Q: What does ML-DFT (r2SCAN) give for orthorhombic Cu6Ta5Sb in Immm?
A: The wavelength of the reflectance dip is 463 nm.

Task: estimate the ML-DFT (r2SCAN) result for tetragonal Al2TaSi in I4/mmm.
Answer: wavelength of the reflectance dip 590 nm

Task: estimate the ML-DFT (r2SCAN) result for tetragonal Be12Sn in I4/mmm.
Answer: wavelength of the reflectance dip 496 nm

Task: estimate the ML-DFT (r2SCAN) result for rhombohedral Al9Ba5 in R-3m.
Answer: wavelength of the reflectance dip 620 nm

Task: estimate the ML-DFT (r2SCAN) result for tetragonal Ag5Cu10Ga3In2 in I4/mmm.
Answer: wavelength of the reflectance dip 466 nm

Q: What does ML-DFT (r2SCAN) give for Sc2BeSi3 in P6/mmm?
A: The wavelength of the reflectance dip is 424 nm.

Task: estimate the ML-DFT (r2SCAN) result for tetragonal AlCu2GeS4 in I-42m.
Answer: wavelength of the reflectance dip 549 nm

Q: What does ML-DFT (r2SCAN) give for Mn2Ir in Pnma?
A: The wavelength of the reflectance dip is 555 nm.